Surrogate-model predictions

At the ML-predicted r2SCAN+rVV10 level, a film of fcc Cu(111) on rhombohedral perovskite PrAlO₃(011̄2) (remark: this method failed a lab check: work of separation) shows an interface separation energy of 1.07 J/m2.